Calculated results with some random noise added

1. wurtzite AlN, complex of Li replacing an Al atom and substitutional Zn on the Al sublattice: approximate HSE06 ε(0/-1) measured down from the conduction band edge 4.67 eV
2. monoclinic ZrO2, Mg atom occupying a Zr site: approximate HSE06 (remark: the host may rearrange around Mg_Zr(+1)) +1/0 thermodynamic level below the CBM 4.51 eV
3. m-HfO2, interstitial O: approximate HSE06 distance of the +2/+1 level below the conduction band 4.76 eV
4. zinc-blende GaAs, Mg on the Ga sublattice directly beside Ga substituting for As: approximate HSE06 charge transition level (-1/-2) below the conduction band minimum 0.4 eV
5. rutile SnO2, nearest-neighbour configuration of the Ga_Sn substitutional defect and a single F atom replacing O: approximate HSE06 +1/0 transition level relative to the CBM (downward) 2.08 eV
6. diamond cubic Si (Fd-3m), C on Si's site next to Zn on Si's site: approximate HSE06 transition level below conduction band (0/-1) -0.1 eV
7. 4H-SiC, F_C-F_i pair: approximate HSE06 distance of the +2/+1 level below the conduction band 0.72 eV
8. bixbyite Sc2O3, nearest-neighbor pair of magnesium at a scandium site and fluorine on the oxygen site: approximate HSE06 CBM-referenced depth of ε(+1/0) 5.08 eV
9. hexagonal La2O3, Ge on the La sublattice and one F atom in place of a host O atom side by side: approximate HSE06 (remark: the host may rearrange around F_O–Ge_La(-2)) energy of the 0/-2 transition below the conduction band bottom 0.85 eV
10. β-Ga2O3, interstitial Ga: approximate HSE06 transition level below conduction band (+3/+1) 0.25 eV
11. MgO (Fm-3m), substitutional F on the O sublattice next to N on the O site: approximate HSE06 (remark: F_O–N_O(+4) may not be converged) +4/+2 transition level relative to the CBM (downward) 6.65 eV
12. α-SnO, H_i interstitial: approximate HSE06 (remark: at or just beyond a band edge in HSE06) +1/-1 thermodynamic level below the CBM -0.31 eV